formula; space group; case; functional; E_vac − E_VBM [eV]
Ga3Al5O12(1 1 0); P-1, triclinic; -; ML-r2SCAN meta-GGA; 7.18
NaRbGdScO4; P2/m; (001) surface; ML-r²SCAN+rVV10; 1.84
FrF3Te3; C2/m; (20-1) surface; ML-r2SCAN meta-GGA; 4.86
In3CrO6(0001); R-3, rhombohedral; -; ML-r²SCAN+U; 5.22